At the ML-r²SCAN+U level, MnHg3Br4Cl4 (P1, no. 1) shows an elastic stiffness C13 of 12 GPa.

According to ML-DFT (r2SCAN), Sc4FeRu intermetallic (I422, no. 97) has an elastic stiffness C13 of 57 GPa.